RbBiTe2 (R-3m), neutral tellurium monovacancy, in the tellurium-rich limit | ML-r2SCAN+rVV10 | formation energy 2.34 eV
Pr3TaO4F6(10-10) slab (P6_3/m), from the bulk band edges | ML-r²SCAN (remark: 4f levels left out) | E_vac − E_VBM 7.49 eV
LaMg3P3 (R-3), tellurium dopant on a phosphorus site | ML-HSE (remark: further charges may be stable) | (0/+1) thermodynamic transition level above the valence band edge 1.75 eV
Tm2GeI2 (R-3m) | ML-r2SCAN+rVV10 | formation energy -1.40 eV/atom